Machine-learning estimates for possibly hypothetical materials (not calculations)

Crystal & Space group & Functional & Result \\
\hline
TmB2C2 & P4/mbm, No. 127 & ML-r2SCAN & ωp 5.4 eV \\
IrCa2BaO5 & Immm, No. 71 & ML-r2SCAN & ωp 2.0 eV \\
NiIn4V2Mg6 & I4mm, No. 107 & ML-r2SCAN & ωp 3.3 eV \\
Cr3Ta45Si4 & Ia-3d, No. 230 & ML-r2SCAN & ωp 2.8 eV \\
Sc3YLa3Se8 & P-6m2, No. 187 & ML-r2SCAN+rVV10 & ωp 2.8 eV \\
MnCo10Pt & P-6m2 & ML-r2SCAN & ωp 5.4 eV \\
Pt13Pd2Mo2Fe5 & Cmmm, No. 65 & ML-r2SCAN & ωp 3.4 eV \\
Mg3AuCo2 & Cmmm, No. 65 & ML-r2SCAN & ωp 4.4 eV \\
AlIr4Mg3Y16 & R3m, No. 160 & ML-r2SCAN & ωp 1.3 eV \\
Cu5Ag3SbMo3 & P6_3/mmc, No. 194 & ML-r2SCAN & ωp 3.6 eV \\
PtFeIr2O6 & R3m, No. 160 & ML-r2SCAN+U & ωp 1.8 eV \\
La2Co2SiSnC & R-3m, No. 166 & ML-r2SCAN & ωp 2.5 eV \\
Zr4C2O3 & R-3m, No. 166 & ML-r2SCAN & ωp 4.0 eV \\
Cr21Y2C6 & Fm-3m, No. 225 & ML-r2SCAN & ωp 1.1 eV \\
Y8ZrMn2Cu7 & F-43m & ML-r2SCAN & ωp 2.6 eV \\
WAm6MgO12 & R3m, No. 160 & ML-r2SCAN+U & ωp 0.4 eV \\
Rh3Sn6AgTm2Sm & P-4m2, No. 115 & ML-r2SCAN, from the Fermi surface & average plasma frequency ωp 4.0 eV \\
Al4CaTh & F-43m, No. 216 & ML-r2SCAN & ωp 3.9 eV \\
ordered TbTe0.25Se0.75 & P6_3/mmc, No. 194 & ML-r2SCAN+rVV10 & ωp 3.0 eV \\
GaCrV2 & Ama2, No. 40 & ML-r2SCAN & ωp 2.2 eV \\
PtNi7Ir4 & P-1, No. 2 & ML-r2SCAN & ωp 3.7 eV \\
Sc2Cu5Pd & P-62c, No. 190 & ML-r2SCAN & ωp 4.0 eV \\
IrMn11Cs2Br30 & R32, No. 155 & ML-r2SCAN+U+rVV10 & ωp 0.5 eV \\
Rh5Al10Sc6Mg15 & P6_3/mcm, No. 193 & ML-r2SCAN & ωp 2.3 eV \\